Machine-learning estimates, not calculations

Q: What does ML-HSE06 give for the In(Hf)-V(Hf) associate in baddeleyite-type hafnium dioxide?
A: The complex binding energy (positive if bound) for neutral defects is 0.8 eV.

Q: What does ML-HSE06 give for the V(Si)-F(i) associate in 3C-carborundum (remark: shallow levels aren't counted)?
A: The E(0/1+) - E_VBM is 0.5 eV.